Machine-learning estimates:

Na3 Rb3 Se4 Te4 V2 (No. 35) was studied in ML-r2SCAN + SOC, where its r2SCAN band gap with spin-orbit coupling equals 0.79 eV. Within ML-r2SCAN + SOC, C2H12N2O7P2 (P-1) is found to have a r2SCAN band gap with spin-orbit coupling of 6.35 eV. BaTeP4S6 (Cm) was studied in ML-r2SCAN + SOC, where its r2SCAN band gap with spin-orbit coupling equals 1.60 eV. Within ML-r2SCAN + SOC, Cd3 I2 P1 (No. 164) is found to have a r2SCAN band gap with spin-orbit coupling of 0.99 eV. Within ML-r2SCAN + SOC, Br4 C1 Ca1 F5 Ge2 (No. 166) is found to have a r2SCAN band gap with spin-orbit coupling of 2.62 eV. K2SnCl4 (potassium tin chloride) (No. 65) was studied in ML-r2SCAN + SOC, where its r2SCAN band gap with spin-orbit coupling equals 3.38 eV. Within ML-r2SCAN + SOC, Li2PtF6 (P321) is found to have a r2SCAN band gap with spin-orbit coupling of 3.00 eV. Within ML-r2SCAN + SOC, Ca3Ga2N4 (calcium gallium nitride) (No. 19) is found to have a r2SCAN band gap with spin-orbit coupling of 2.38 eV. Within ML-r2SCAN + SOC, Ge7 K8 O28 Pb7 Sn1 Ti1 (No. 2) is found to have a r2SCAN band gap with spin-orbit coupling of 2.86 eV. KBaAs (potassium barium arsenide) (No. 129) was studied in ML-r2SCAN + SOC, where its r2SCAN band gap with spin-orbit coupling equals 0.94 eV. Within ML-r2SCAN + SOC, B2 F6 Te1 (No. 76) is found to have a r2SCAN band gap with spin-orbit coupling of 1.86 eV. Within ML-r2SCAN + SOC, F2 Ge1 S1 (No. 52) is found to have a r2SCAN band gap with spin-orbit coupling of 3.51 eV. C14H18BrClAs2 (No. 2) was studied in ML-r2SCAN + SOC, where its r2SCAN band gap with spin-orbit coupling equals 3.47 eV. Within ML-r2SCAN + SOC, CsRh2Se3 (cesium rhodium selenide) (No. 164) is found to have a r2SCAN band gap with spin-orbit coupling of 0.66 eV. Within ML-r2SCAN + SOC, Rb3TlV2O8 (P-3m1) is found to have a r2SCAN band gap with spin-orbit coupling of 3.00 eV. Within ML-r2SCAN + SOC, As2 Cs1 H1 Mo1 O9 (No. 35) is found to have a r2SCAN band gap with spin-orbit coupling of 2.68 eV. Within ML-r2SCAN + SOC, CaMgZr2N4 (calcium magnesium zirconium nitride) (No. 63) is found to have a r2SCAN band gap with spin-orbit coupling of 0.89 eV. TeGe2Se2S (Cmc21) was studied in ML-r2SCAN + SOC, where its r2SCAN band gap with spin-orbit coupling equals 1.12 eV. Zn3CoScO6 (zinc cobalt scandium oxide) (No. 167) was studied in ML-r2SCAN + SOC, where its r2SCAN band gap with spin-orbit coupling equals 1.92 eV. As4 Ir1 O21 P2 Pt2 (No. 2) was studied in ML-r2SCAN + SOC, where its r2SCAN band gap with spin-orbit coupling equals 0.58 eV. Within ML-r2SCAN + SOC, Ba3ReHg4O10 (barium rhenium mercury oxide) (No. 2) is found to have a r2SCAN band gap with spin-orbit coupling of 0.78 eV. C6H18O8P2Zn (No. 15) was studied in ML-r2SCAN + SOC, where its r2SCAN band gap with spin-orbit coupling equals 6.06 eV. Within ML-r2SCAN + SOC, KLiHSiB3O8 (P21/c) is found to have a r2SCAN band gap with spin-orbit coupling of 6.04 eV. Within ML-r2SCAN + SOC, K2GaO2(OH) (Pnma) is found to have a r2SCAN band gap with spin-orbit coupling of 3.89 eV.